Output of a DFT surrogate for materials that may not exist (not simulated directly)

[ML-r2SCAN+D3] glassy Ge36Sb18Se10S36 (at.%) (remark: a learned potential made the glass): form. energy = -0.11 eV per atom
[ML-r2SCAN+D3] glassy Ge35Te16Se49 (at.%) (remark: a learned potential made the glass): form. energy = -0.12 eV per atom
[ML-r2SCAN+D3] glassy Ga11Ge24Te53Se12 (at.%) (remark: a learned potential made the glass): form. energy = -0.08 eV per atom
[ML-r²SCAN] glassy (SiO2)0.692(TiO2)0.227(Sc2O3)0.081 (remark: a learned potential made the glass): form. energy = -3.04 eV per atom
[ML-r²SCAN] glassy (La2O3)0.357(SiO2)0.571(Al2O3)0.071 (remark: a learned potential made the glass): form. energy = -3.40 eV per atom
[ML-r²SCAN] amorphous Ge94Ta6 oxynitride with 35% N (remark: a learned potential made the glass): form. energy = -1.54 eV per atom
[ML-r2SCAN+D3] glassy Ge40Sb12Se48 (at.%) (remark: a learned potential made the glass): form. energy = -0.10 eV per atom
[ML-r²SCAN] glassy (SiO2)0.571(Al2O3)0.186(Ta2O5)0.164(Y2O3)0.079 (remark: a learned potential made the glass): form. energy = -3.06 eV per atom